Estimates, from a fitted model

# ML-estimated transverse sound velocity [km/s]; ML-estimated Debye temperature [kelvin]; ML-estimated thermal conductivity [W m⁻¹ K⁻¹]
Mg0.03Zn0.97, 2.5 340 81
BaGd2S4, 2.5 260 1.36
Fm-3m Sr2HfSiO6, 4.0 550 4.78
Na3CeP2S8, 2.3 260 1.09
SrSbGa, 2.2 230 1.96
Sr2CdSb2, 2.0 210 0.97
HfAgAu7, 1.3 160 31.9
F-43m ScCdCu, 2.5 300 30.3
K0.94Na0.06F, 2.6 330 3.87
Sm3La2Ag2Rh2, 1.5 160 8.9
Ge2CS, 2.7 290 13.3
MgAg0.965Ni0.0047Ru0.0003Sb0.99, 1.9 220 5.0
CrS3Ge, 2.6 290 3.58
Sb0.58As1.42O3, 1.9 240 1.67